rhombohedral ScAgSe2 (R-3m, rhombohedral), Mg_{Sc} center / ML-HSE06 hybrid DFT (remark: further charges may be stable) / ε(0/-1) − Ev: 0.00 eV
monoclinic KBiC2O6 (C2/c, monoclinic), C_{K} center / ML-r²SCAN with HSE06 band edges (remark: further charges may be stable) / ε(0/-1) − Ev: 3.63 eV
tetragonal Al5Cd2LiTe10 (I-4, tetragonal), Va_{Li} center / ML-r²SCAN with HSE06 band edges (remark: further charges may be stable) / ε(0/-1) − Ev: 0.32 eV
rhombohedral In5CdAsSe3S2 (R3m, rhombohedral), Al_{In} center / ML-r²SCAN+rVV10 with HSE06 band edges (remark: further charges may be stable) / ε(0/-1) − Ev: 1.54 eV